Estimates, from a fitted model

Columns: ML-estimated enthalpy of formation [eV/atom]; ML-estimated volume per atom [Å³]
BaP: -1.18 33
Gd2MgMoO6: -3.14 12.0
Ag2TeO4: -0.75 14.0
Y2Se3 (Fddd): -2.15 28
CaLa2O4: -3.57 15.8
anti-PbCl2-type Cs2Se: -1.32 44
Sr3LaPd2: -0.50 34
YbRu2: -0.26 17.3